Note: every value here is a machine-learned estimate of the named method's result; none was calculated or measured. Some random noise has been added.

The estimated HSE functional places the Eb (energy cost of separating the pair) for neutral defects for the sulfur–vacancy complex (S_i–V_F) in CaF2 (No. 225) at 6.2 eV.
System: a complex of a N dopant on an O site and a P dopant on a Sn site (NO–PSn) in rutile tin(IV) oxide (P42/mnm); functional: estimated HSE; binding energy Eb (isolated defects minus complex) for neutral defects: about 1.8 eV.
We report the estimated r²SCAN minimum segregation energy (interface minus semiconductor interior, at the most favourable site) for the N-on-Si substitution at the Ru (hcp)/SiGe(110) interface (remark: an idealized interface) as -2.2 eV.
The segregation energy (energy change on moving the dopant from inside the semiconductor to its most stable interface site) obtained with estimated r²SCAN for Te substituting for Ge located at the Ge(110)/Ta boundary (remark: an idealized interface) is about -2.7 eV.
Turning to a single Ru interstitial at the interface of Hf5Si3 (Mn5Si3 type) on Ge(111) (remark: an idealized interface), the estimated r²SCAN interface segregation energy (referenced to the dopant inside the semiconductor, negative if the best interface site attracts it) amounts to -2.4 eV.
Estimated binding energy for neutral pair from neutral constituents (isolated defects minus complex) for As on Si's site next to N on C's site in 3C-SiC (F-43m) (estimated HSE): 0.93 eV.
For a system consisting of Au on Ge(001) with P on the Ge sublattice at the interface (remark: an idealized interface), the estimated r²SCAN best-site segregation energy is -1.2 eV.
Our estimated HSE estimate of the attachment energy (one extra neutral interstitial joining a neutral cluster, positive if bound) for a single Zn interstitial bound to a dopant-vacancy complex of composition Sn4V in diamond-cubic Ge (Fd-3m) is 2.7 eV.
In the case of Tl(0001) on ZrC(001) with O at 1 monolayer coverage between them (remark: this method has passed no lab check, and failed one on pairs that react), the relaxed work of separation (impurity left on the energetically preferred surface) from estimated r2SCAN+rVV10 is 0.7 J/m^2.
The binding energy (positive if they attract) (between neutral defects) obtained with estimated HSE for the complex formed by Cu at an interstitial site and Fe at an interstitial site (Cu$_{\mathrm{i}}$–Fe$_{\mathrm{i}}$) in C-type yttrium sesquioxide is 0.6 eV.
Estimated r²SCAN puts the segregation energy for a single Zr interstitial sitting between the YB2 (relaxed from COD 1510853) film and the Si(001) surface (remark: an idealized interface) at -1.6 eV.
